Calculated results with some random noise added

At the approximate DFT-HSE06 level, the (La_Ca + La_Ca) complex in calcium difluoride [Fm-3m] shows a donor level (0/+) above Ev of 7.97 eV.
According to approximate DFT-HSE06, the (P_C + Si_C) complex in carbon [Fd-3m] has a transition level (-/+) above Ev of 4.38 eV.
According to approximate DFT-HSE06, the (Te_Si + O_i) complex in diamond cubic elemental silicon has a donor level (0/+) above Ev of 1.06 eV.
According to approximate DFT-HSE06, the (Ca_Al + Si_Al) complex in α-aluminium oxide [R-3c] has a double donor level (+/2+) above Ev of 0.04 eV.
At the approximate DFT-HSE06 level, C on O's site next to Mg on Hf's site in HfZrO4 [Pc] (an ordered alloy) shows a transition level (4-/2-) above Ev of 3.92 eV.
At the approximate DFT-HSE06 level, v_N in sinoite (disilicon dinitride oxide) (remark: v_N can rearrange into a lower defect) shows a double acceptor level (2-/-) above Ev of 6.22 eV.
According to approximate DFT-HSE06, Li_i in α-quartz silicon(IV) oxide [P3_221] (remark: the host may rearrange around Li_i(-1)) has a transition level (-/+) above Ev of 6.8 eV.
According to approximate DFT-HSE06, the (v_As + v_In) complex in CuAu-I ordered InGaAs2 (an ordered alloy) has a donor level (0/+) above Ev of -0.09 eV.
At the approximate DFT-HSE06 level, the (Hf_Y + O_i) complex in cubic yttrium(III) oxide [Ia-3] shows a double donor level (+/2+) above Ev of 0.57 eV.
At the approximate DFT-HSE06 level, the (Cu_Ga + In_Ga) complex in zinc-blende gallium monoarsenide [F-43m] shows a double acceptor level (2-/-) above Ev of 0.67 eV.
According to approximate DFT-HSE06, the (F_O + Y_Hf) complex in baddeleyite-type hafnium dioxide has an acceptor level (-/0) above Ev of 5.55 eV.
At the approximate DFT-HSE06 level, Ti on Si's site next to interstitial C in 4H-SiC [P63mc] shows a transition level (0/2+) above Ev of 0.75 eV.